Output of a DFT surrogate for real and hypothetical materials

Ca2O16Ti7 in R-3, no. 148 was studied in ML-r2SCAN, where its ε_inf equals 6.25. Within ML-r2SCAN+rVV10, Ag3Li3Sn in P63/m, no. 176 is found to have a plasma energy of 4.41 eV. a Co2NTa4(100) slab in Fd-3m, no. 227 was studied in ML-r2SCAN, where its electron work function equals 4.03 eV. Within ML-r2SCAN, CSb7 in P-4m2, no. 115 is found to have a direction-averaged coefficient of linear thermal expansion (CLTE) at 300 K of 11.6 ×10⁻⁶ K⁻¹. Within ML-r2SCAN+rVV10 with HSE06 band edges, ML Sb2Te3/Mo (110) (remark: this method failed a lab check) is found to have a barrier height ΦBn of -0.27 eV. Within ML-r2SCAN, a neutral vacant vanadium site in OS7V2Y2 in R3m, no. 160 (under vanadium-rich conditions) is found to have a formation energy E_f of 5.44 eV. AgCl4Na in P21/c, no. 14 was studied in ML-r2SCAN, where its high-frequency dielectric constant ε∞ (r2SCAN) equals 4.76. Within ML-r2SCAN, a stack with a mixed oxide of polonium (75%) and magnesium (25%) between amorphous SiO2 and amorphous HfO2 (remark: a learned potential made the glass; this method failed a lab check; the HfO2 is largely crystalline) is found to have a threshold voltage shift of -0.782 V. Within ML-LDA, an AlGaGeTi(113) slab in P4/nmm, no. 129 is found to have an electron work function of 4.46 eV. Within an ML model of a dielectric-dependent hybrid + SOC, β-Al1.5In0.25Ga0.25O3/β-Al1.25In0.25Ga0.5O3 on β-Al1.5Ga0.5O3(−201) (remark: this method failed a lab check) is found to have a valence band offset ΔEv (positive if lower in β-Al1.25In0.25Ga0.5O3) of -0.06 eV. A dilute Ga impurity in elemental bismuth in C2/m, no. 12 was studied in ML-r2SCAN+rVV10, where its solution energy relative to the elemental solute equals 0.42 eV. Within ML-r2SCAN+rVV10, a dilute Bi impurity in elemental phosphorus in R-3m, no. 166 is found to have a solution energy relative to the elemental solute of 1.49 eV.